We used a machine-learned model to estimate what the named method would give for every value below; these are not calculations or measurements. Some random noise has been added.

We consider the Pd_In substitutional defect adjacent to the Au interstitial in In0.5Ga0.5As, with In and Ga in alternate (001) planes (the real alloy is mostly random), for which the surrogate HSE06 binding energy (cost of moving the two defects far apart, all species neutral) is 0.53 eV.
The pair binding energy (neutral charge states, negative if unbound) for interstitial Ru adjacent to an interstitial Ta atom in cuprite Cu2O, according to surrogate HSE06, is 2.46 eV.
The surrogate HSE06 number for the binding energy (energy released when two neutral defects form a neutral pair) of Al2O3 (C2/m) with the Bi_O substitutional defect sitting right next to La at a site normally held by Al is -0.37 eV.
Q: What is the surrogate HSE06 binding energy (cost of moving the two defects far apart, all species neutral) for SrTiO3 (I4/mcm) with interstitial W sitting right next to one Sc atom in place of a host Sr atom? A: 2.47 eV.
With the surrogate HSE06 functional, the association energy (energy released on pairing, with all species neutral) for Pd at an interstitial site in the first coordination shell of N at a site normally held by Te in ZnTe works out to 1.73 eV.
Estimated complex binding energy (sum of the two neutral formation energies minus that of the neutral pair) for the nearest-neighbour pair of Pd at an interstitial site and the Hf interstitial in rhombohedral LaAlO3 (surrogate HSE06): 1.4 eV.
For the vanadium interstitial as a nearest neighbour of Zn at an interstitial site in TiO2 (P42/mnm), the complex binding energy (sum of the two neutral formation energies minus that of the neutral pair) expected from surrogate HSE06 is -0.1 eV.
The surrogate HSE06 number for the binding energy (separated minus paired, all defects neutral) of P on the O sublattice and a single Co interstitial side by side in LaAlO3 is about 4.0 eV.
Using surrogate HSE06, we find that the defect binding energy (pair and separate parts all uncharged, positive means bound) for Cu on the Sn sublattice with the N_i defect as its nearest neighbour in SnO2 is 2.0 eV.
Surrogate HSE06 pairing energy (isolated neutral defects minus neutral pair, positive if bound) for the first-neighbour pair formed by a single W adatom and O on the S sublattice in monolayer MoS2: 1.4 eV.
Based on surrogate HSE06, the defect binding energy (pair and separate parts all uncharged, positive means bound) for a pair of adjacent defects in orthorhombic Si2N2O comprising As substituting for N and Nb at an interstitial site is estimated at 0.7 eV.
The entry for the first-neighbour pair formed by Mg at a site normally held by B and the Si-on-N substitution in BN (F-43m) records the surrogate HSE06 binding energy (separated minus paired, all defects neutral) as about 1.3 eV.
For reference, the surrogate HSE06 neutral-pair binding energy (positive when the pair is more stable than its separate neutral parts) for an extra Cl atom between lattice sites and substitutional Sb on the Si site on neighbouring sites in SiC (F-43m) is about 1.6 eV.
